Surrogate-model predictions for materials that may not exist:

Hf3ZrCu4 (space group P4/mmm) by ML-r2SCAN => compression modulus 135 GPa
cubic In₈La₃Mn₁₉N₉ (space group Im-3m) by ML-r2SCAN+rVV10 => compression modulus 97 GPa
Fe3AsSe2O8 (space group P213) by ML-r2SCAN+rVV10 => compression modulus 56 GPa
trigonal CaGa₄Ge (space group P-3m1) by ML-PBEsol => compression modulus 56 GPa
hexagonal Cd₃Y (space group P6₃/mmc) by ML-r2SCAN => compression modulus 65 GPa
triclinic Ga₇La₈MgO₂₄ (space group P-1) by ML-r2SCAN => compression modulus 175 GPa
Sr2MgIrO6 (space group Fm-3m) by ML-r2SCAN+U => compression modulus 144 GPa
orthorhombic NiO₄W (space group Cmcm) by ML-r2SCAN+U => compression modulus 75 GPa
monoclinic Pd₄Pt₃V₂ (space group C2/m) by ML-r2SCAN => compression modulus 212 GPa
trigonal Co₅Ta (space group P3₁12) by ML-r2SCAN => compression modulus 213 GPa
hexagonal AuSb₅Ti₃ (space group P6/mmm) by ML-r2SCAN+rVV10 => compression modulus 86 GPa
Na3Eu3As2PS12 (space group I-43m) by ML-r2SCAN+rVV10 => compression modulus 35.2 GPa
rhombohedral Fe₆Ir₁₆Si₇W (space group R3) by ML-r2SCAN => compression modulus 266 GPa
monoclinic BaO₅RaW (space group C2/m) by ML-r2SCAN => compression modulus 82 GPa
tetragonal Hf₃Ir₂Mg (space group P4/mmm) by ML-r2SCAN => compression modulus 133 GPa
orthorhombic BaCaGa (space group Pnma) by ML-r2SCAN => compression modulus 22.5 GPa